* CdHgAt<sub>2</sub>Br<sub>6</sub> (space group Cmc2<sub>1</sub>, orthorhombic): ML-r2SCAN+rVV10 shifted to the HSE06 gap refractive index at 589 nm (along c) 2.75
* Ag3SbS4 (space group I-42m): ML-r2SCAN shifted to the HSE06 gap refractive index at 589 nm (along c) 3.14
* BiZnO<sub>2</sub>Cl (space group P4mm, tetragonal): ML-r2SCAN shifted to the HSE06 gap + SOC refractive index at 589 nm (along c) 2.12
* Ba<sub>2</sub>ZnIn<sub>2</sub>O<sub>6</sub> (space group I4/mmm, tetragonal): ML-r2SCAN shifted to the HSE06 gap refractive index at 589 nm (along c) 2.07
* Cs<sub>2</sub>NaRhI<sub>6</sub> (space group P-3m1, trigonal): ML-r2SCAN+rVV10 shifted to the HSE06 gap refractive index at 589 nm (along c) 2.31
* K8Cu2F19 (space group Pmn21): ML-r2SCAN shifted to the HSE06 gap refractive index at 589 nm (along c) 1.73
* CsYBeSe<sub>3</sub> (space group Cmcm, orthorhombic): ML-r2SCAN+rVV10 shifted to the HSE06 gap refractive index at 589 nm (along c) 2.39
* KMnO2 (space group No. 12): ML-r2SCAN+U shifted to the HSE06 gap refractive index at 589 nm (along c) 1.87
* KFeZr<sub>2</sub>F<sub>11</sub> (space group C2/m, monoclinic): ML-r2SCAN+U shifted to the HSE06 gap refractive index at 589 nm (along c) 1.50
* Y<sub>4</sub>In<sub>4</sub>W<sub>3</sub>N<sub>14</sub> (space group Pccm, orthorhombic): ML-r2SCAN shifted to the HSE06 gap refractive index at 589 nm (along c) 2.65
* BaSb (space group P2/m, monoclinic): ML-r2SCAN+rVV10 shifted to the HSE06 gap refractive index at 589 nm (along c) 3.91
* BaSr<sub>2</sub>Sn<sub>2</sub>O<sub>7</sub> (space group P4<sub>2</sub>/mnm, tetragonal): ML-r2SCAN shifted to the HSE06 gap refractive index at 589 nm (along c) 1.95
* C<sub>8</sub>H<sub>20</sub>Br<sub>4</sub>P<sub>2</sub>Pb (space group P2<sub>1</sub>/c, monoclinic): ML-r2SCAN shifted to the HSE06 gap + SOC refractive index at 589 nm (along c) 2.07
* Li<sub>2</sub>Zn<sub>10</sub>In<sub>3</sub>Ga<sub>2</sub>Ag<sub>3</sub>Te<sub>20</sub> (space group I-42m, tetragonal): ML-r2SCAN+rVV10 shifted to the HSE06 gap refractive index at 589 nm (along c) 3.26
* Ag<sub>2</sub>SrSnI<sub>6</sub> (space group R3, rhombohedral): ML-r2SCAN shifted to the HSE06 gap + SOC refractive index at 589 nm (along c) 2.52
* MgScO(FeO<sub>3</sub>) (space group Pmc2<sub>1</sub>, orthorhombic): ML-r2SCAN shifted to the HSE06 gap refractive index at 589 nm (along c) 2.08
* Cs<sub>3</sub>MnCl<sub>7</sub> (space group P4/mbm, tetragonal): ML-r2SCAN+U+rVV10 shifted to the HSE06 gap refractive index at 589 nm (along c) 2.18
* Ta<sub>2</sub>Ga<sub>3</sub>SbO<sub>12</sub> (space group P-1, triclinic): ML-r2SCAN shifted to the HSE06 gap refractive index at 589 nm (along c) 2.08
* KBa<sub>2</sub>LaF<sub>8</sub> (space group I-4m2, tetragonal): ML-r2SCAN shifted to the HSE06 gap refractive index at 589 nm (along c) 1.49
* CsPb2Br5 (space group I4/mcm): ML-r2SCAN+rVV10 shifted to the HSE06 gap refractive index at 589 nm (along c) 2.18
* Ba2PBr (space group R-3m): ML-r2SCAN+rVV10 shifted to the HSE06 gap refractive index at 589 nm (along c) 2.62
* AlSb<sub>2</sub>O<sub>4</sub>F (space group P4/mmm, tetragonal): ML-r2SCAN shifted to the HSE06 gap refractive index at 589 nm (along c) 2.15
* Sr<sub>5</sub>Ga<sub>3</sub>O<sub>12</sub>I (space group P-1, triclinic): ML-r2SCAN+U shifted to the HSE06 gap refractive index at 589 nm (along c) 1.86
* NH<sub>4</sub>HSiO<sub>3</sub> (space group Pccn, orthorhombic): ML-r2SCAN+rVV10 shifted to the HSE06 gap refractive index at 589 nm (along c) 1.52